Machine-learning estimates, not calculations

[ML-HSE] diamond-cubic carbon, Pd_i diffusion, charge state +2: migration barrier = 3.63 eV